Estimated by a model fitted to DFT

3C-silicon carbide, phosphorus-palladium pair (P(C)–Pd(C)) by ML-estimated HSE => binding energy for P(C)⁺¹ + Pd(C)⁻² -> (P(C)–Pd(C))⁻¹ (positive if bound) 0.7 eV
ZrSiO4 (I41/amd), Ba on Zr's site next to Ge on Si's site by surrogate HSE => binding energy for Ba(Zr)⁺¹ + Ge(Si)⁰ -> (Ba(Zr)–Ge(Si))⁺¹ (positive if bound) 0.13 eV